Estimates for ideal, clean interfaces

ML-estimated r2SCAN+rVV10 run on Ag2ZnSnS4(001) grown on SmSI(0001) finished: work of separation = 0.31 J m⁻²
ML-estimated r2SCAN+rVV10 run on YZn(110) grown on NdZn(111) finished: work of separation = 2.21 J m⁻²
ML-estimated r2SCAN+rVV10 run on I4/mmm Ca4Bi2O(001) on R-3m BaGeF6(01-12) finished: work of separation = 0.64 J m⁻²
ML-estimated r2SCAN+rVV10 run on Th(111) grown on VP(10-10) finished: work of separation = 2.89 J m⁻²
ML-estimated r2SCAN+rVV10 run on Cu3Sn(100) grown on MgAg(100) finished: work of separation = 1.88 J m⁻²
ML-estimated r2SCAN+rVV10 run on Fm-3m Fe3Al(110) on Fm-3m Cu(110) finished: work of separation = 3.45 J m⁻²
ML-estimated r2SCAN+rVV10 run on AlInAs2(100) [zincblende (110)] grown on CuInSe2(101) finished: work of separation = 0.8 J m⁻²
ML-estimated r2SCAN+rVV10 run on R-3m LiPb(11-20) on Pbcn MgNb2O6(010) (remark: this method failed a lab check: work of separation) finished: work of separation = 1.21 J m⁻²
ML-estimated r2SCAN+rVV10 run on Ni(110) grown on Ni2Si(100) finished: work of separation = 4.67 J m⁻²
ML-estimated r2SCAN+rVV10 run on F-43m ScPtSb(110) on I-42d ZnSiAs2(110) finished: work of separation = 1.41 J m⁻²
ML-estimated r2SCAN+rVV10 run on Fm-3m Pt(110) on Pnma NaMgF3(001) (remark: this method failed a lab check: work of separation) finished: work of separation = 0.68 J m⁻²
ML-estimated r2SCAN+rVV10 run on ZnP2(001) grown on SrO(100) finished: work of separation = 0.71 J m⁻²
ML-estimated r2SCAN+rVV10 run on Mo(111) grown on GaSb(111)A (remark: this method failed a lab check: work of separation) finished: work of separation = 3.15 J m⁻²
ML-estimated r2SCAN+rVV10 run on PtGe2(010) grown on Ge(110) (remark: this method failed a lab check: work of separation) finished: work of separation = 2.13 J m⁻²
ML-estimated r2SCAN+rVV10 run on Ti3Al(0001) grown on BiNbO4(100) (remark: this method failed a lab check: work of separation) finished: work of separation = 3.3 J m⁻²
ML-estimated r2SCAN+rVV10 run on Pd2Si(0001) grown on Zr3Te(101) finished: work of separation = 3.14 J m⁻²
ML-estimated r2SCAN+rVV10 run on V(110) on TiSi-ended Ti5Si3(10−11) (Mn5Si3 structure) (remark: this method has passed no lab check, and failed one on pairs that react) finished: work of separation = 3.94 J m⁻²
ML-estimated r2SCAN+rVV10 run on K(110) deposited on Li2O(111) (remark: this method failed a lab check: a work of adhesion's change between two substrates) finished: work of separation = 0.2 J m⁻²
ML-estimated r2SCAN+rVV10 run on Cu(110) grown on Ti3Se4(10-10) finished: work of separation = 1.71 J m⁻²
ML-estimated r2SCAN+rVV10 run on TaAs2(20-1) grown on Hf(0001) finished: work of separation = 4.09 J m⁻²
ML-estimated r2SCAN+rVV10 run on Ga(010) deposited on rutile-structured TiO2(101) (remark: this method failed a lab check: a work of adhesion's change between two substrates) finished: work of separation = 0.9 J m⁻²
ML-estimated r2SCAN+rVV10 run on Fd-3m LaRh2(110) on Cmcm SrSn(111) finished: work of separation = 2.12 J m⁻²
ML-estimated r2SCAN+rVV10 run on LaPt2(100) grown on Zr3Si(100) finished: work of separation = 3.44 J m⁻²
ML-estimated r2SCAN+rVV10 run on Fm-3m Ag(111) on Pm-3m Sc3InN(110) finished: work of separation = 1.89 J m⁻²
ML-estimated r2SCAN+rVV10 run on Fm-3m GeTe(111) on P-62m CaAgAs(10-10) finished: work of separation = 1.23 J m⁻²
ML-estimated r2SCAN+rVV10 run on P-6m2 MoP(0001) on Pnma Co2Si(101) finished: work of separation = 5.38 J m⁻²
ML-estimated r2SCAN+rVV10 run on P6/mmm YSi2(10-11) on P21/c La2Si2O7(011) (remark: this method failed a lab check: work of separation) finished: work of separation = 0.85 J m⁻²
ML-estimated r2SCAN+rVV10 run on Mg(0001) deposited on rutile-structured TiO2(100) (remark: this method failed a lab check: a work of adhesion's change between two substrates) finished: work of separation = 1.27 J m⁻²
ML-estimated r2SCAN+rVV10 run on Cu(111) grown on YNbO4(010) (remark: this method failed a lab check: work of separation) finished: work of separation = 0.65 J m⁻²
ML-estimated r2SCAN+rVV10 run on Ti3Se4(10-10) grown on Cs2ZrCl6(100) (remark: this method failed a lab check: work of separation) finished: work of separation = 0.54 J m⁻²
ML-estimated r2SCAN+rVV10 run on MnSb(10-11) grown on SrWO4(101) (remark: this method failed a lab check: work of separation) finished: work of separation = 0.66 J m⁻²
ML-estimated r2SCAN+rVV10 run on TaB(010) grown on Ga2Te5(101) (remark: this method failed a lab check: work of separation) finished: work of separation = 3.24 J m⁻²